Predictions of a model fitted to DFT for materials that may not exist (not calculations).

Within ML-r²SCAN, CrMoPt6 in P4/mmm is found to have an estimated band gap of 0.00 eV.
a-Al0.67Y0.12Hf0.11Zr0.1O1.605 was studied in ML-r²SCAN (remark: a learned potential made the glass), where its static dielectric constant equals 12.4.
Within ML-r²SCAN, crystalline Zn3MoC4 on amorphous HfO2 (remark: a learned potential made the glass; this method failed a lab check) is found to have an effective work function of 3.96 eV.
Cu2 Hf1 O5 in C2/m, no. 12 was studied in ML-HSE06, where its estimated band gap equals 1.71 eV.
Within ML-r²SCAN+rVV10, a-Ti0.58Te0.22Al0.2O1.9 (remark: a learned potential made the glass) is found to have a per-atom formation energy of -2.78 eV per atom.
a-Hf0.49K0.41Y0.1O1.335 was studied in ML-r²SCAN+rVV10 (remark: a learned potential made the glass), where its Young's modulus equals 68 GPa.
amorphous N46Si39Al15 oxide was studied in ML-r²SCAN+rVV10 (remark: a learned potential made the glass), where its ρ equals 2.80 g/cm^3.
Within ML-r²SCAN with HSE06's shift, a-Bi0.52Ti0.48O1.74 (remark: a learned potential made the glass; this method failed a lab check) is found to have an estimated optical band gap Eg from the Tauc plot of 3.61 eV.
a (011)-oriented Ba4 Ce1 Hf7 O5 S24 Sr9 surface in P-1, no. 2 was studied in ML-r²SCAN, where its surface energy equals 0.61 J/m².
the GaAs–AlPSb (37.5% Sb) heterointerface, coherently strained to (110)-oriented Ge was studied in ML-HSE06 + SOC (remark: this method failed a lab check), where its valence band discontinuity ΔEv (positive if higher in the first layer) equals 0.07 eV.
Within ML-r²SCAN+rVV10 with HSE06 band edges, CuZn(110) on a rock salt-type BaO(001) substrate is found to have a Schottky barrier Φn of 1.61 eV.
Within ML-r²SCAN+rVV10, Au3 N1 V2 in P-3m1, no. 164 is found to have a bulk modulus of 179 GPa.
amorphous As84Y12Ti4 oxynitride with 38% N was studied in ML-r²SCAN (remark: a learned potential made the glass), where its ΔE_form equals -1.46 eV per atom.
The Be_B defect in B2 N4 Nd1 Y1 in P1, no. 1 was studied in ML-HSE06 (remark: further charges may be stable; 4f levels left out), where its (+1/0) donor level above the valence band equals 0.26 eV.
Within ML-HSE06, C2 Cu1 O6 Tl1 in R-3, no. 148 is found to have an estimated band gap of 1.66 eV.
Within ML-r²SCAN, Mn3 Mo2 Si1 in P6_3/mmc, no. 194 is found to have an E_form of -0.17 eV per atom.